Estimated by a model fitted to DFT

According to ML-estimated HSE06, P on Si's site next to interstitial H in α-quartz SiO2 has a binding energy at E_F = the valence band's top of -1.18 eV.
According to ML-predicted HSE06, the C_i-N_i pair in germanium has a binding energy evaluated at mid-gap of 2.52 eV.
At the surrogate HSE06 level, Sn on Ga's site next to interstitial Cr in β-Ga2O3 shows a charge-conserving binding energy for Sn_Ga(+1) + Cr_i(0) → Sn_Ga–Cr_i(+1) of 0.07 eV.
At the surrogate HSE06 level, a complex of N at an interstitial site and one Al atom in place of a host Hf atom at nearest-neighbour separation in polar orthorhombic HfO2 (space group Pca21) shows a binding energy of the +3 complex of 2.32 eV.
At the ML-estimated HSE06 level, one F atom in an interstitial position adjacent to a single N interstitial in wurtzite GaN shows a binding energy (positive if they attract) (F_i(-1) + N_i(-1) → F_i–N_i(-2)) of 0.16 eV.
At the ML-hybrid DFT (HSE06) level, K substituting for Cd neighboring the vanadium interstitial in zinc-blende cadmium telluride shows a binding energy of the complex (energy cost of separating the pair) for (K_Cd–vanadium_i)^{0} from K_Cd^{-} + vanadium_i^{+} of 0.48 eV.
According to estimated HSE06, a complex of a Re_In substitution and an iron atom at an interstitial site in CuAu-I ordered InGaAs2 (an ordered alloy) has a binding energy (positive if they attract) (Re_In(0) + Fe_i(0) → Re_In–Fe_i(0)) of 0.37 eV.
According to ML-HSE06, the In-on-Si substitution with Mg substituting for C as its nearest neighbour in 4H-SiC has a binding energy (Fermi level at mid-gap) of 0.63 eV.
According to ML-predicted HSE06, the H interstitial directly beside the Li_i defect in monoclinic ZrO2 (space group P21/c) has a binding energy with pair and constituents neutral of 2.61 eV.
According to ML-estimated HSE06, the 1NN complex of a single Ti atom replacing B with Ga on the N sublattice in h-BN has a binding energy of the pair in charge state -2 of 1.87 eV.
At the ML-predicted HSE06 level, a complex of B replacing an Al atom and Hf in place of one Al atom in α-Al2O3 shows a binding energy for all-neutral constituents of 0.9 eV.
According to ML-HSE06, calcium substituting for tin beside aluminum replacing a tin atom in rutile SnO2 has a pair binding energy (Al_Sn(0) + Ca_Sn(0) → Al_Sn–Ca_Sn(0)) of 1.18 eV.
At the surrogate HSE06 level, P at an In site paired with Sn at an In site in bixbyite In2O3 shows a pair binding energy (P_In(0) + Sn_In(+1) → P_In–Sn_In(+1)) of 0.22 eV.
At the estimated HSE06 level, chlorine replacing an oxygen atom next to molybdenum replacing a beryllium atom in wurtzite BeO shows a binding energy with pair and constituents neutral of 2.75 eV.
According to ML-predicted HSE06, the Fe_Ti substitutional defect immediately neighbouring a single Cu atom replacing Sr in tetragonal SrTiO3 has a E_B (neutral) of 0.19 eV.
According to ML-estimated HSE06, a complex of Li on the Ga site and an extra, interstitial Cr atom in cubic GaAs has a pair binding energy (Li_Ga(-1) + Cr_i(+1) → Li_Ga–Cr_i(0)) of 1.57 eV.
According to ML-estimated HSE06, an extra, interstitial Be atom beside substitutional Si on the Zn sublattice in wurtzite ZnO (space group P63mc) has a binding energy in the neutral charge state of -0.72 eV.
At the ML-estimated HSE06 level, tin at an aluminum site beside calcium substituting for lanthanum in rhombohedral LaAlO3 shows a binding energy with pair and constituents neutral of 4.92 eV.
According to ML-HSE06, a nearest-neighbor pair of W at a Zr site and Ti on the Hf site in HfZrO4 (space group Pc) (an ordered alloy) has a binding energy of the neutral pair of 0.19 eV.
According to ML-estimated HSE06, Sb replacing a La atom next to a Cu_i interstitial in hexagonal La2O3 (space group P-3m1) has an energy released by the reaction Sb_La(-2) + Cu_i(-1) → Sb_La–Cu_i(-3) of 0.75 eV.
According to estimated HSE06, Hf on Ga's site next to interstitial C in 3C-GaP has a binding energy (positive if they attract) (Hf_Ga(+1) + C_i(+1) → Hf_Ga–C_i(+2)) of 0 eV.
According to surrogate HSE06, calcium on the tungsten site paired with phosphorus on the selenium site in bulk 2H-WSe2 has a pair binding energy for a Fermi level at the conduction band's bottom of -1.16 eV.
At the ML-estimated HSE06 level, F at a site normally held by O as a nearest neighbour of Sb occupying one Sn site in α-SnO (space group P4/nmm) shows an equilibrium binding energy at mid-gap of -0.28 eV.
According to ML-predicted HSE06, a Be_Al substitution next to P replacing a N atom in wurtzite AlN has a binding energy associated with Be_Al(0) + P_N(+3) → Be_Al–P_N(+3) of 2.87 eV.